These calculated values have been blurred a little, so none is exact

crystal; symmetry; system; theory; remark; result
α-quartz SiO2; -; As_int [+1], unpaired electrons: 2; approximate HSE06; The lowest form's or the saddle's largest moves, in the smaller cell and then in HSE06, add up to over 0.8 Å, so HSE06's value is less sure; energy barrier for diffusion (excluding formation) (along [0 0 1]) 0.5 eV
Al2O3; C2/m; interstitially diffusing P [-1], θ-phase; approximate HSE06; The lowest form's or the saddle's largest moves, in the smaller cell and then in HSE06, add up to over 0.8 Å, so HSE06's value is less sure; rate-limiting migration barrier (along [0 1 0]) 0.93 eV
α-GaN; -; aluminum at a gallium site paired with a lithium atom occupying a gallium site; approximate HSE06; -; pair binding energy at total charge 0 0.17 eV
Si; Fd-3m; Cl_int carrying total charge +1, diamond-cubic; approximate HSE06; "The program warned of excitonic_instability at the lowest form or on the highest hop, so an electronic state may not be the lowest; At the highest saddle the closed shell isn't the lowest electronic state"; energy barrier for diffusion (excluding formation) (in all three dimensions) 2.04 eV
monoclinic HfO2; -; Y on the Hf site beside Ta in place of one Hf atom; approximate HSE06; -; transition level above valence band (+1/0) 0.15 eV
cubic BN; -; Si_B substitutional defect immediately neighbouring a single C atom replacing N; approximate HSE06; -; binding energy (positive if they attract) (C_N(0) + Si_B(+1) → C_N–Si_B(+1)) 0.05 eV
zinc-blende GaAs; -; indium at a gallium site beside a copper atom occupying a gallium site; approximate HSE06; -; binding energy with the Fermi level at the valence band's top 0.27 eV
InGaAs2; -; interstitial P [+1], ordered zinc-blende; approximate r2SCAN; -; rate-limiting migration barrier (within the (0 0 1) plane) 1.18 eV
diamond; -; substitutional N on the C site adjacent to Si occupying one C site; approximate HSE06; -; charge-neutral pair binding energy 1.22 eV
β-Ga2O3; -; first-neighbour pair formed by N on the O sublattice and one S atom in place of a host O atom; approximate HSE06; "N_O–S_O(+5) may not be converged; the host may rearrange around N_O–S_O(+5)"; transition level for +5/+3 relative to the VBM 0.45 eV
bixbyite Y2O3; -; Si on Y's site next to Zr on Y's site; approximate HSE06; -; +3/+2 level below the conduction band minimum 5.38 eV
crystalline InGaZnO4, with Ga and Zn ordered in rows; -; complex of Sn at an In site and Sn at an In site; approximate HSE06; -; fixed-charge binding energy for Sn_In(+1) + Sn_In(+1) → Sn_In–Sn_In(+2) -0.24 eV
2H-WSe2; P63/mmc; nearest-neighbour pair of N occupying one Se site and Ta occupying one W site; approximate HSE06; -; binding energy at E_F = the valence band's top 0.35 eV
ZnS; -; interstitial Au atoms, q = +1, zinc-blende; approximate r2SCAN; -; diffusion barrier (in all three dimensions) 0.65 eV
HfSiO4; I41/amd; H_i-H_i pair; approximate HSE06; -; binding energy (positive if they attract) (Fermi level at the conduction band's bottom) 0.2 eV
rhombohedral LaAlO3; -; Mg_Al-N_O complex; approximate HSE06; -; energy of the +4/+3 transition above the valence band top 0.43 eV